Surrogate-model predictions

Crystal, Functional, W_sep [J/m2]
hexagonal NbAu2(10-11)/β-Mo2N(101) interface, surrogate r2SCAN+rVV10, 4.06
tetragonal ZnGa2Se4(100)/trigonal BaSb2O6(10-12) interface, surrogate r2SCAN+rVV10, 0.69
I4/mmm Gd2BiO2(001) on Fd-3m ZrMo2(110), surrogate r2SCAN+rVV10, 2.98
anti-Ruddlesden-Popper Ca4P2O(001)/half-Heusler ThNiSn(110) interface, surrogate r2SCAN+rVV10, 1.35